Estimated by a model fitted to DFT

Formula	Theory	Remark	W_sep [J/m²]
Pnma Ru2Si(010) on P4/mmm CuAu(001)	ML-predicted r2SCAN+rVV10	-	3.75
I-42m Cu2CdSiTe4(001) on Fm-3m MgSe(100)	ML-predicted r2SCAN+rVV10	-	0.37
cubic NiAl (110) on a tetragonal Na4OI2 (001) substrate	ML-predicted r2SCAN+rVV10	this method failed a lab check: work of separation	0.34
orthorhombic TaNi3 (001) on a tetragonal Ba2Nb5O9 (001) substrate	ML-predicted r2SCAN+rVV10	-	2.01